Neural-network predictions for real and hypothetical materials

Crystal  Symmetry  Method  Static dielectric constant
C2H7CuNO6P2  P21/c  ML-r²SCAN  5.4
orthorhombic CALYO (CaYAlO4)  Cmcm, No. 63  ML-r²SCAN  20
monoclinic La3SbO3  C2/m, No. 12  ML-r²SCAN  27
cubic Mn3Rh2Si3O12  Ia-3d, No. 230  ML-r2SCAN+U, with HSE06's ε∞  14
Be6Zn3Cd6In2Te18  P63mc  ML-r2SCAN+rVV10  11
tetragonal AgCuVO4  I-4, No. 82  ML-r2SCAN+U and HSE06  10
Bi24Sb2S41  P222  ML-r²SCAN  61
monoclinic Hf2P2O7  Cc, No. 9  ML-r²SCAN  11
CdIn4As4S  R3m  ML-r2SCANh  14
triclinic Na4MnO4  P-1, No. 2  ML-r2SCAN, with HSE06's ε∞  7
tetragonal LaBeAlGeO5  P42/m, No. 84  ML-r²SCAN  13
orthorhombic VWO4  Cmmm, No. 65  ML-PBEsol+U  30
monoclinic NaCd2BiTi4O12  Pm, No. 6  ML-r2SCANh  67
NaPtAsS2  P21  ML-HSEsol  11
Tl2Sb2SeS3  P-1  ML-r2SCANh  43
cubic Fr2ZnF6  Fm-3m, No. 225  ML-r2SCANh  5.7
trigonal Tl2SnAs2O6  P-3m1, No. 164  ML-r²SCAN  16
Sr3Ta2O8  C2/c  ML-r2SCAN and HSE06  11
trigonal Dy2O2Se  P-3m1, No. 164  ML-r²SCAN  13
triclinic C13H11NO  P-1, No. 2  ML-r2SCAN and r2SCAN+rVV10  4.0
In2Ga4Hg2Se9  P63/mmc  ML-r2SCANh  11
monoclinic KCrP2Se5S2  C2, No. 5  ML-r2SCAN and r2SCAN+rVV10  9
tetragonal TaCO4  I-4m2, No. 119  ML-r²SCAN  14
GeS  Cmc21  ML-r2SCAN and r2SCAN+rVV10  16
orthorhombic La2In2GeSe8  Cmc21, No. 36  ML-r²SCAN  16
orthorhombic thallium selenate (Tl2SeO4)  P212121, No. 19  ML-r²SCAN  17
orthorhombic Bi15PdV16O64  Imm2, No. 44  ML-r²SCAN  33
monoclinic Na2WCl6  C2/m, No. 12  ML-r2SCAN+U+rVV10 and HSE06  5.9
Tl3PO4  I41/acd  ML-r²SCAN  17
orthorhombic GeGaON  Pmc21, No. 26  ML-r²SCAN  9
monoclinic MgB2SF12  C2/m, No. 12  ML-r2SCAN and r2SCAN+rVV10  4.1
trigonal Na14Hg2O9  P-3, No. 147  ML-r2SCAN+U and HSE06  8